ML estimates for real and hypothetical materials:

Calculations on the SrHfO3/LaInO3 heterojunction, pseudomorphic on LaScO3(001) with an ML model of a dielectric-dependent hybrid with spin–orbit coupling (remark: this method failed a lab check) yield a CBO (LaInO3 relative to SrHfO3) of -0.83 eV.

Calculations on the Ba0.5Pb0.5Zr0.25Ti0.75O3/NaTaO3 heterojunction, pseudomorphic on NdGaO3(001) with an ML model of a dielectric-dependent hybrid with spin–orbit coupling (remark: this method failed a lab check) yield a CBO (NaTaO3 relative to Ba0.5Pb0.5Zr0.25Ti0.75O3) of 0.65 eV.

With an ML model of a dielectric-dependent hybrid with spin–orbit coupling, we obtain for Sr0.5Pb0.5SnO3/SrHfO3 on PbHf0.25Sn0.75O3(001) (remark: this method failed a lab check) a CBO (SrHfO3 relative to Sr0.5Pb0.5SnO3) of 2.25 eV.

Calculations on the SrSn0.75Ti0.25O3/LaScO3 heterojunction, pseudomorphic on GdScO3(001) with an ML model of a dielectric-dependent hybrid with spin–orbit coupling (remark: this method failed a lab check) yield a CBO (LaScO3 relative to SrSn0.75Ti0.25O3) of 1.41 eV.

With an ML model of a dielectric-dependent hybrid with spin–orbit coupling, we obtain for the AgNbO3/CaZrO3 heterojunction, pseudomorphic on SrSnO3(001) (remark: this method failed a lab check) a CBO (CaZrO3 relative to AgNbO3) of 2.66 eV.

Calculations on the β-(Al0.625Ga0.375)2O3/β-(Al0.75In0.25)2O3 heterojunction, pseudomorphic on β-Ga2O3(−201) with an ML model of a dielectric-dependent hybrid with spin–orbit coupling (remark: this method failed a lab check) yield a CBO (β-Al1.5In0.5O3 relative to β-Al1.25Ga0.75O3) of -0.03 eV.

With an ML model of a dielectric-dependent hybrid with spin–orbit coupling, we obtain for the β-(Al0.375Ga0.625)2O3/β-(Al0.75In0.25)2O3 heterojunction, pseudomorphic on β-AlFeO3(010) (remark: this method failed a lab check) a CBO (β-Al1.5In0.5O3 relative to β-Al0.75Ga1.25O3) of -0.01 eV.

Calculations on the β-Ga2O3/β-AlGaO3 heterojunction, pseudomorphic on β-Al1.5Ga0.5O3(−201) with an ML model of a dielectric-dependent hybrid with spin–orbit coupling (remark: this method failed a lab check) yield a CBO (β-AlGaO3 relative to β-Ga2O3) of 0.94 eV.

With an ML model of a dielectric-dependent hybrid with spin–orbit coupling, we obtain for the La0.5Bi0.5Sc0.25Lu0.75O3/Ba0.5Ca0.5Zr0.25Hf0.75O3 heterojunction, pseudomorphic on SrZr0.75Sn0.25O3(001) (remark: this method failed a lab check) a CBO (Ba0.5Ca0.5Zr0.25Hf0.75O3 relative to La0.5Bi0.5Sc0.25Lu0.75O3) of 0.71 eV.

With an ML model of a dielectric-dependent hybrid with spin–orbit coupling, we obtain for Sr0.5Pb0.5TiO3/Ca0.5Pb0.5SnO3 on Sr0.5Pb0.5SnO3(001) (remark: this method failed a lab check) a CBO (Ca0.5Pb0.5SnO3 relative to Sr0.5Pb0.5TiO3) of 0.39 eV.

With an ML model of a dielectric-dependent hybrid with spin–orbit coupling, we obtain for BaSnO3/Sr0.5Ca0.5Hf0.25Sn0.75O3 on BaSn0.5Ge0.5O3(001) (remark: this method failed a lab check) a CBO (Sr0.5Ca0.5Hf0.25Sn0.75O3 relative to BaSnO3) of 1.91 eV.

Calculations on the CaSnO3/NaSbO3 heterojunction, pseudomorphic on SrTiO3(001) with an ML model of a dielectric-dependent hybrid with spin–orbit coupling (remark: this method failed a lab check) yield a CBO (NaSbO3 relative to CaSnO3) of -1.99 eV.

Calculations on the β-(Al0.25Ga0.75)2O3/β-Al1.25In0.5Ga0.25O3 heterojunction, pseudomorphic on β-Al1.25In0.25Ga0.5O3(−201) with an ML model of a dielectric-dependent hybrid with spin–orbit coupling (remark: this method failed a lab check) yield a CBO (β-Al1.25In0.5Ga0.25O3 relative to β-Al0.5Ga1.5O3) of 0.24 eV.

With an ML model of a dielectric-dependent hybrid with spin–orbit coupling, we obtain for the β-(Al0.375Ga0.625)2O3/β-(Al0.75Ga0.25)2O3 heterojunction, pseudomorphic on β-Al0.5Ga1.5O3(−201) (remark: this method failed a lab check) a CBO (β-Al1.5Ga0.5O3 relative to β-Al0.75Ga1.25O3) of 0.64 eV.

With an ML model of a dielectric-dependent hybrid with spin–orbit coupling, we obtain for the PbTiO3/LaAlO3 heterojunction, pseudomorphic on NaTa0.25Sb0.75O3(001) (remark: this method failed a lab check) a CBO (LaAlO3 relative to PbTiO3) of 1.96 eV.

Calculations on β-Al1.25In0.25Ga0.5O3/β-Al1.5Ga0.5O3 on β-In0.25Ga1.75O3(010) with an ML model of a dielectric-dependent hybrid with spin–orbit coupling (remark: this method failed a lab check) yield a CBO (β-Al1.5Ga0.5O3 relative to β-Al1.25In0.25Ga0.5O3) of 0.66 eV.

Calculations on the β-Al1.25In0.25Ga0.5O3/β-Al1.5In0.25Ga0.25O3 heterojunction, pseudomorphic on β-Al0.5Ga1.5O3(001) with an ML model of a dielectric-dependent hybrid with spin–orbit coupling (remark: this method failed a lab check) yield a CBO (β-Al1.5In0.25Ga0.25O3 relative to β-Al1.25In0.25Ga0.5O3) of 0.22 eV.

Calculations on the β-Al0.75In0.25GaO3/β-(Al0.25Ga0.75)2O3 heterojunction, pseudomorphic on β-Al0.25In0.5Ga1.25O3(010) with an ML model of a dielectric-dependent hybrid with spin–orbit coupling (remark: this method failed a lab check) yield a CBO (β-Al0.5Ga1.5O3 relative to β-Al0.75In0.25GaO3) of -0.09 eV.

With an ML model of a dielectric-dependent hybrid with spin–orbit coupling, we obtain for the KTaO3/BaSnO3 heterojunction, pseudomorphic on SrTiO3(001) (remark: this method failed a lab check) a CBO (BaSnO3 relative to KTaO3) of -0.29 eV.

Calculations on the β-(Al0.625Ga0.375)2O3/β-Al0.25In0.25Ga1.5O3 heterojunction, pseudomorphic on β-In2O3(−201) with an ML model of a dielectric-dependent hybrid with spin–orbit coupling (remark: this method failed a lab check) yield a CBO (β-Al0.25In0.25Ga1.5O3 relative to β-Al1.25Ga0.75O3) of -0.80 eV.

Calculations on the LaYO3/KTaO3 heterojunction, pseudomorphic on PbZrO3(001) with an ML model of a dielectric-dependent hybrid with spin–orbit coupling (remark: this method failed a lab check) yield a CBO (KTaO3 relative to LaYO3) of -3.12 eV.

Calculations on the CaHfO3/K0.5Na0.5NbO3 heterojunction, pseudomorphic on BaTiO3(001) with an ML model of a dielectric-dependent hybrid with spin–orbit coupling (remark: this method failed a lab check) yield a CBO (K0.5Na0.5NbO3 relative to CaHfO3) of -3.27 eV.

With an ML model of a dielectric-dependent hybrid with spin–orbit coupling, we obtain for LaScO3/PbHf0.5Ti0.5O3 on KTaO3(001) (remark: this method failed a lab check) a CBO (PbHf0.5Ti0.5O3 relative to LaScO3) of -2.12 eV.

Calculations on the β-Al0.75In0.25GaO3/β-AlGaO3 heterojunction, pseudomorphic on β-Al0.5In0.25Ga1.25O3(−201) with an ML model of a dielectric-dependent hybrid with spin–orbit coupling (remark: this method failed a lab check) yield a CBO (β-AlGaO3 relative to β-Al0.75In0.25GaO3) of 0.26 eV.

Calculations on the Ba0.5Pb0.5SnO3/KTa0.5Sb0.5O3 heterojunction, pseudomorphic on SrHf0.25Sn0.75O3(001) with an ML model of a dielectric-dependent hybrid with spin–orbit coupling (remark: this method failed a lab check) yield a CBO (KTa0.5Sb0.5O3 relative to Ba0.5Pb0.5SnO3) of 1.17 eV.

With an ML model of a dielectric-dependent hybrid with spin–orbit coupling, we obtain for the BaTiO3/K0.5Ag0.5SbO3 heterojunction, pseudomorphic on KTaO3(001) (remark: this method failed a lab check) a CBO (K0.5Ag0.5SbO3 relative to BaTiO3) of -1.90 eV.

With an ML model of a dielectric-dependent hybrid with spin–orbit coupling, we obtain for the BaHf0.25Ti0.75O3/BiAl0.5Ga0.5O3 heterojunction, pseudomorphic on SrHfO3(001) (remark: this method failed a lab check) a CBO (BiAl0.5Ga0.5O3 relative to BaHf0.25Ti0.75O3) of 0.01 eV.

Calculations on β-Al0.75In0.5Ga0.75O3/β-Al0.5Ga1.5O3 on β-Al0.5Ga1.5O3(010) with an ML model of a dielectric-dependent hybrid with spin–orbit coupling (remark: this method failed a lab check) yield a CBO (β-Al0.5Ga1.5O3 relative to β-Al0.75In0.5Ga0.75O3) of 0.60 eV.

With an ML model of a dielectric-dependent hybrid with spin–orbit coupling, we obtain for the β-(Al0.625Ga0.375)2O3/β-(Al0.75Ga0.25)2O3 heterojunction, pseudomorphic on β-Al0.25In0.25Ga1.5O3(001) (remark: this method failed a lab check) a CBO (β-Al1.5Ga0.5O3 relative to β-Al1.25Ga0.75O3) of 0.15 eV.

With an ML model of a dielectric-dependent hybrid with spin–orbit coupling, we obtain for AgNbO3/SrZr0.5Sn0.5O3 on KTaO3(001) (remark: this method failed a lab check) a CBO (SrZr0.5Sn0.5O3 relative to AgNbO3) of 3.17 eV.

With an ML model of a dielectric-dependent hybrid with spin–orbit coupling, we obtain for the PbHf0.25Ti0.75O3/LaAlO3 heterojunction, pseudomorphic on KTaO3(001) (remark: this method failed a lab check) a CBO (LaAlO3 relative to PbHf0.25Ti0.75O3) of 1.82 eV.

Calculations on the β-Ga2O3/β-(Al0.75In0.25)2O3 heterojunction, pseudomorphic on β-Al0.25Ga1.75O3(−201) with an ML model of a dielectric-dependent hybrid with spin–orbit coupling (remark: this method failed a lab check) yield a CBO (β-Al1.5In0.5O3 relative to β-Ga2O3) of 0.98 eV.